Machine-learning estimates, not calculations

Formula  Symmetry  System  Functional  Remark  Result
wurtzite AlN  P6_3mc, no. 186  C-As pair (C_Al–As_Al)  ML-predicted hybrid DFT (HSE06)  -  Eb (neutral defects, energy cost of separating the pair) 1.7 eV
β-Ga2O3  C2/m  S on O's site next to interstitial vanadium (V, which isn't a vacancy)  estimated hybrid DFT (HSE06)  shallow levels aren't counted  (+1/0) donor level above the valence band 3.9 eV
HfO2  Pca21  N on O's site next to interstitial Mn  estimated hybrid DFT (HSE06)  -  Eb (Fermi level at the host's own trapped hole's level, energy cost of separating the pair) -3.61 eV
zircon-type HfSiO4  -  Nb interstitial migration, charge state +5  ML-DFT (r2SCAN)  -  migration barrier 1.25 eV
alpha-quartz SiO2  P3_221, no. 154  Na-F pair (Na_i–F_O)  surrogate hybrid DFT (HSE06)  -  Eb (F_O⁺¹ + Na_i⁺¹ ⇌ (F_O-Na_i)⁺², energy cost of separating the pair) -1.07 eV
m-ZrO2  -  Ni-Y pair (Ni_i–Y_Zr)  ML-predicted hybrid DFT (HSE06)  -  Eb (Y_Zr⁻¹ + Ni_i⁺¹ ⇌ (Y_Zr-Ni_i)⁰, energy cost of separating the pair) 0.4 eV
diamond-cubic C  -  B interstitial migration, charge state 0  ML-estimated hybrid DFT (HSE06)  -  migration barrier 1.35 eV
hexagonal La2O3  -  Ag interstitial migration, charge state +2  ML-predicted DFT (r2SCAN)  -  migration barrier 0.81 eV